Surrogate-model predictions

the Pm-3m MgAu(110)/P6_3/mmc Ti2GaN(0001) interface was studied in ML-estimated r2SCAN+rVV10, where its work of separation equals 3.44 J/m2.
Within ML-estimated r2SCAN+rVV10, Al(001) on Sn-terminated Ti2SnC(0001) (211 MAX type) (remark: this method has passed no lab check, and failed one on pairs that react) is found to have a work of separation of 1.81 J/m2.
Pnma PtSi(101) on Pnma Sr2Sn(001) was studied in ML-estimated r2SCAN+rVV10 (remark: this method failed a lab check: work of separation), where its work of separation equals 1.87 J/m2.
Within ML-estimated r2SCAN+rVV10, the Immm V3B4(001)/P6_3/mmc Ti(10-10) interface is found to have a work of separation of 5.34 J/m2.
Within ML-estimated r2SCAN+rVV10, I4/mcm Mo5Si3(101) on P63/mmc Zr(0001) is found to have a work of separation of 4.43 J/m2.
the R-3m Bi(0001)/Pm-3m CoAl(100) interface was studied in ML-estimated r2SCAN+rVV10, where its work of separation equals 2.62 J/m2.
Within ML-estimated r2SCAN+rVV10, the Fm-3m ScSb(100)/I4/m Ti5Se4(110) interface is found to have a work of separation of 0.74 J/m2.
Pnma TiB(001) on Pmn21 AgCd2GaS4(100) was studied in ML-estimated r2SCAN+rVV10 (remark: this method failed a lab check: work of separation), where its work of separation equals 2.55 J/m2.